ML-r2SCAN+rVV10 with HSE06 band edges gives tetragonal TiAl(110)/sillenite Bi12GeO20(110) (remark: this method failed a lab check) an n-type Schottky barrier of 1.04 eV.
ML-r2SCAN+rVV10 with HSE06 band edges gives fcc Cu(111)/orthorhombic Zn2SnO4(001) [spinel (100)] (remark: this method failed a lab check) an n-type Schottky barrier of 0.39 eV.
ML-r2SCAN+rVV10 with HSE06 band edges gives trigonal Ta2C(0001)/wolframite InNbO4(010) (remark: this method failed a lab check) an n-type Schottky barrier of 0.72 eV.
ML-r2SCAN+rVV10 with HSE06 band edges predicts that I41/amd Sn(101) on P-3m1 CaMg2As2(10-11) (remark: this method failed a lab check) has an n-type Schottky barrier of 1.17 eV.
ML-r2SCAN+rVV10 with HSE06 band edges gives P63/mmc Re(10-10) on P-4m2 InGaAs2(001) [zincblende (100)] (remark: this method failed a lab check) an n-type Schottky barrier of 0.17 eV.
ML-r2SCAN+rVV10 with HSE06 band edges gives Fm-3m PtSn2(111) on Pnma YFeO3(110) (remark: this method failed a lab check) an n-type Schottky barrier of 0.94 eV.
ML-r2SCAN+rVV10 with HSE06 band edges gives perovskite Ti3AlC(110)/tetragonal Cu2ZnGeS4(110) (remark: this method failed a lab check) an n-type Schottky barrier of 0.68 eV.
ML-r2SCAN+rVV10 with HSE06 band edges predicts that cubic LuS(100)/rock-salt LiF(100) (remark: this method failed a lab check) has an n-type Schottky barrier of 3.97 eV.
ML-r2SCAN+rVV10 with HSE06 band edges gives cubic VH2(111)/tetragonal InGaP2(100) [zincblende (110)] (remark: this method failed a lab check) an n-type Schottky barrier of 0.71 eV.
ML-r2SCAN+rVV10 with HSE06 band edges gives monoclinic CoGe(110)/rhombohedral Ga7Te10(01-12) (remark: this method failed a lab check) an n-type Schottky barrier of 0.90 eV.
ML-r2SCAN+rVV10 with HSE06 band edges gives hexagonal La(0001)/trigonal Mg4Ta2O9(0001) (remark: this method failed a lab check) an n-type Schottky barrier of 0.90 eV.
ML-r2SCAN+rVV10 with HSE06 band edges predicts that cubic YB12(100)/hexagonal MoTe2(0001) (remark: this method failed a lab check) has an n-type Schottky barrier of 0.38 eV.